These calculated values have been blurred a little, so none is exact

## HfZrO4 (hafnium zirconium oxide) (space group No. 7), defect pair of an Y substitutional on Hf and a Ta substitutional on Hf, atomically ordered alloy
approximate HSE06 hybrid DFT results
(-1/0) thermodynamic transition level below the conduction band edge: 0.98 eV

## quartz (SiO2) (space group No. 154), defect pair of a Zr substitutional on Si and a C substitutional on O
approximate HSE06 hybrid DFT results
remark: the host may rearrange around C_O–Zr_Si(+1)
(0/+1) thermodynamic transition level below the conduction band edge: 4.41 eV

## alpha-quartz GeO2, defect pair of a F substitutional on O and a F substitutional on O
approximate HSE06 hybrid DFT results
(-2/0) thermodynamic transition level below the conduction band edge: -0.09 eV